Crystal; Symmetry; Case; Method; Adsorption energy of OH calculated with the RPBE functional [eV]
Ru2IrIn2Au2; Pnma; (100) surface; ML-RPBE; 0.81
C24H24N2O2; P-1; (2-15) face; ML-RPBE; 0.94